Estimates, from a fitted model

# ML-estimated heat of formation [eV/at.]; ML-estimated modulus of compression [GPa]
CaIn4: -0.32 41.6
La0.9Nd0.1TiO3: -3.5 150
ErSc3SbAs3: -1.4 79
F6PbRb2: -2.6 20.1
Li7Tl2 (space group P-3m1): -0.22 23.2
K3SBr0.2I0.8 (space group Pm-3m): -1.4 16.2
Y0.9Sc0.1H1.88: -0.77 82
FeAg: 0.25 113